Estimates for ideal, clean interfaces

Task: estimate the ML-predicted r2SCAN+rVV10 result for the orthorhombic Ru₅Si₃(010)/trigonal SnSe₂(0001) interface (remark: this method failed a lab check: work of separation).
Answer: work of separation 2.06 J/m²